Surrogate-model predictions

At the ML-predicted r²SCAN+rVV10 level, the Zn(0001)–LaInO3(010) interface (remark: this method failed a lab check: a work of adhesion's change between two substrates) shows a work of separation of 1.75 J m-2.
According to ML-predicted r²SCAN+rVV10, an orthorhombic Ru5Si3(100)/B2 TiTc(110) stack has a work of separation of 4.97 J m-2.
According to ML-predicted r²SCAN+rVV10, Pm-3m SrMg(111) on P-6m2 TaN(10-10) has a work of separation of 1.84 J m-2.
According to ML-predicted r²SCAN+rVV10, a tetragonal InGaP2(001) [zincblende (100)]/monoclinic Gd3BiO3(100) stack has a work of separation of 1.05 J m-2.
At the ML-predicted r²SCAN+rVV10 level, I41/a BaMoO4(101) on Pnma GeS(001) shows a work of separation of 0.33 J m-2.
At the ML-predicted r²SCAN+rVV10 level, Immm Nb3B4(001) on R-3m RbHoSe2(10-11) (remark: this method failed a lab check: work of separation) shows a work of separation of 1.27 J m-2.
According to ML-predicted r²SCAN+rVV10, a tetragonal Nb4N5(100)/tetragonal TaP(001) stack has a work of separation of 3.63 J m-2.
According to ML-predicted r²SCAN+rVV10, P63/mmc Zr(0001) on P21/c Ca3WO6(001) (remark: this method failed a lab check: work of separation) has a work of separation of 2.31 J m-2.
According to ML-predicted r²SCAN+rVV10, a hexagonal ZrNi3(10-10)/cubic MgPd(111) stack has a work of separation of 3.2 J m-2.
At the ML-predicted r²SCAN+rVV10 level, P42/mnm TiO2(100) on Fm-3m BaS(100) shows a work of separation of 0.64 J m-2.
According to ML-predicted r²SCAN+rVV10, a cubic HfC(100)/cubic HoTl(100) stack has a work of separation of 2.44 J m-2.
At the ML-predicted r²SCAN+rVV10 level, a γ′-Cu3Al(001)/tetragonal MoO2(101) stack shows a work of separation of 2.08 J m-2.